Rough figures, taken from calculations and perturbed at random

Crystal & Symmetry & System & Method & Remark & Result \\
\hline
zinc-blende GaAs & - & nearest-neighbour configuration of In at a site normally held by Ga and one Cu atom in place of a host Ga atom & approximate HSE06 & - & binding energy in the neutral charge state -0.24 eV \\
zinc-blende GaP & - & substitutional magnesium on the gallium sublattice next to tellurium at a phosphorus site & approximate HSE06 & - & binding energy when E_F lies at the valence band's top 0.35 eV \\
monoclinic Ga2O3 & - & Sn_Ga substitutional defect adjacent to Cl at a site normally held by O & approximate HSE06 & - & binding energy (positive if they attract) (between neutral defects) -0.7 eV \\
m-ZrO2 & - & Ca on Zr's site next to interstitial F & approximate HSE06 & Ca_Zr–F_i(-1) can rearrange into a lower defect; the host may rearrange around Ca_Zr–F_i(-1); Ca_Zr–F_i can rearrange into a lower defect; the host may rearrange around Ca_Zr(0); F_i can rearrange into a lower defect & fixed-charge binding energy for Ca_Zr(0) + F_i(-1) → Ca_Zr–F_i(-1) 1.79 eV \\
quartz (SiO2) & P3221 & nearest-neighbour pair of the Ga-on-Si substitution and substitutional Sn on the Si site & approximate HSE06 & - & pair binding energy at total charge 0 0.23 eV \\
alpha-quartz GeO2 & - & nearest-neighbour configuration of an empty Ge lattice site and the P-on-Ge substitution & approximate HSE06 & the host may rearrange around P_Ge–v_Ge(+1); P_Ge–v_Ge can rearrange into a lower defect; v_Ge can rearrange into a lower defect & binding energy (positive if they attract) (P_Ge(+1) + v_Ge(0) → P_Ge–v_Ge(+1)) 1.39 eV \\
wurtzite AlN & P63mc & nearest-neighbour pair of Hf on the Al sublattice and the Zr-on-Al substitution & approximate HSE06 & - & fixed-charge binding energy for Hf_Al(0) + Zr_Al(0) → Hf_Al–Zr_Al(0) 1.41 eV \\
rock-salt MgO & - & Na_Mg substitutional defect and F occupying one O site side by side & approximate HSE06 & - & reaction energy gain for F_O(+1) + Na_Mg(-1) → F_O–Na_Mg(0) 0.6 eV \\